Estimates, from a fitted model

# ML-estimated thermal conductivity λ [W/mK]; ML-estimated Young modulus [GPa]
Zn0.83Sn0.17S: 1.53, 70
S2O3F2: 1.73, 14
tetragonal BaCu2S1.96O0.04 (I4/mmm): 0.69, 79
TbSc0.96Yb0.04O3: 2.46, 230
SrSe3: 1.16, 53
NdNaSeO: 2.83, 80
Ca2.958Cl0.003Bi0.0079Fe0.0911Rh1.94Si3O12: 4.93, 210
Sn0.8In0.2Se: 0.75, 44
Ta2SnS6: 2.28, 64
BaPd2S2 (I4/mmm): 8.1, 71
Hg3S2Se: 0.76, 42
Ag2Bi4Se7: 0.55, 45
NaLaTe2O8: 2.19, 100
CdSnSb2: 3.41, 48
AgCsI2: 0.262, 15
cubic Zn0.93Co0.07Se (F-43m): 5.2, 72
FeGeCo3: 23.6, 180
Cd0.01Zn0.99Te: 9.4, 60
K6Zn4C6O19: 1.78, 61
Ca21Na4Sb18: 1.39, 51
Mn2ZnO3: 4.39, 150
Ta2S5: 2.99, 70
Tb(AuTe)3: 0.53, 45
Ta1.6O2.4SiTe4: 1.78, 44